TiNb (space group P-1) by ML-DFT-r2SCAN → direction-averaged coefficient of linear thermal expansion (CLTE) at 300 K 7.5 ×10⁻⁶ K⁻¹
ZrCuRuRh (space group C2/m) by ML-r²SCAN, quasi-harmonic to first order → mean linear thermal expansion coefficient at 300 K from r2SCAN 9.1 ×10⁻⁶ K⁻¹
Zr15In8Si12C2 (space group No. 189) by ML-r²SCAN, quasi-harmonic to first order → mean linear thermal expansion coefficient at 300 K from r2SCAN 9.8 ×10⁻⁶ K⁻¹
CaEuF4 (space group No. 141) by ML-r²SCAN, quasi-harmonic to first order → mean linear thermal expansion coefficient at 300 K from r2SCAN 19.0 ×10⁻⁶ K⁻¹
Ag4SnGeSe3S3 (space group No. 12) by ML-DFT-r2SCAN → direction-averaged coefficient of linear thermal expansion (CLTE) at 300 K 11.0 ×10⁻⁶ K⁻¹
Nb4P5 (space group No. 87) by ML-r²SCAN, quasi-harmonic to first order → mean linear thermal expansion coefficient at 300 K from r2SCAN 7.3 ×10⁻⁶ K⁻¹
Sc4Si9Ge3 (space group P3) by ML-DFT-r2SCAN → direction-averaged coefficient of linear thermal expansion (CLTE) at 300 K 9.3 ×10⁻⁶ K⁻¹
Cd3MgSe4 (space group No. 1) by ML-r²SCAN, quasi-harmonic to first order → mean linear thermal expansion coefficient at 300 K from r2SCAN 4.9 ×10⁻⁶ K⁻¹
Ra8AlTl7O24 (space group No. 51) by ML-r²SCAN, quasi-harmonic to first order → mean linear thermal expansion coefficient at 300 K from r2SCAN 14.5 ×10⁻⁶ K⁻¹
Zr2Zn2In (space group No. 4) by ML-r²SCAN, quasi-harmonic to first order → mean linear thermal expansion coefficient at 300 K from r2SCAN 11.1 ×10⁻⁶ K⁻¹
Nb2OF5 (space group No. 1) by ML-r²SCAN, quasi-harmonic to first order → mean linear thermal expansion coefficient at 300 K from r2SCAN 8.3 ×10⁻⁶ K⁻¹
Ca2SnTe4 (space group No. 55) by ML-r²SCAN+rVV10, quasi-harmonic to first order → mean linear thermal expansion coefficient at 300 K from r2SCAN 16.4 ×10⁻⁶ K⁻¹
Yb4Y2Al4Si5C2 (space group No. 65) by ML-r²SCAN, quasi-harmonic to first order → mean linear thermal expansion coefficient at 300 K from r2SCAN 10.7 ×10⁻⁶ K⁻¹
Al3Ga2As5 (space group No. 111) by ML-r²SCAN+rVV10, quasi-harmonic to first order → mean linear thermal expansion coefficient at 300 K from r2SCAN 4.9 ×10⁻⁶ K⁻¹
Y9InB2C7 (space group No. 44) by ML-r²SCAN, quasi-harmonic to first order → mean linear thermal expansion coefficient at 300 K from r2SCAN 7.6 ×10⁻⁶ K⁻¹
Mn3FeSn2O10 (space group No. 61) by ML-DFT-r2SCAN → direction-averaged coefficient of linear thermal expansion (CLTE) at 300 K 6.6 ×10⁻⁶ K⁻¹
Ga2AsO5(OH) (space group No. 31) by ML-r²SCAN, quasi-harmonic to first order → mean linear thermal expansion coefficient at 300 K from r2SCAN 8.1 ×10⁻⁶ K⁻¹
Ba2PdPtIn4 (space group No. 38) by ML-r²SCAN, quasi-harmonic to first order → mean linear thermal expansion coefficient at 300 K from r2SCAN 16.1 ×10⁻⁶ K⁻¹
La3Gd2Y3O16 (space group P1) by ML-r²SCAN, quasi-harmonic to first order → mean linear thermal expansion coefficient at 300 K from r2SCAN 7.8 ×10⁻⁶ K⁻¹
Ca7Y6C6N (space group No. 166) by ML-r²SCAN, quasi-harmonic to first order → mean linear thermal expansion coefficient at 300 K from r2SCAN 10.8 ×10⁻⁶ K⁻¹
Ga5Ge3B (space group No. 193) by ML-r²SCAN, quasi-harmonic to first order → mean linear thermal expansion coefficient at 300 K from r2SCAN 16.0 ×10⁻⁶ K⁻¹
K3B3H31C7N9 (space group No. 6) by ML-r²SCAN+rVV10, quasi-harmonic to first order → mean linear thermal expansion coefficient at 300 K from r2SCAN 29.3 ×10⁻⁶ K⁻¹
CuNi4Te16Rh4Au (space group F-43m) by ML-r²SCAN, quasi-harmonic to first order → mean linear thermal expansion coefficient at 300 K from r2SCAN 10.3 ×10⁻⁶ K⁻¹
ZnInMoO4 (space group No. 13) by ML-r²SCAN+U → direction-averaged coefficient of linear thermal expansion (CLTE) at 300 K 5.1 ×10⁻⁶ K⁻¹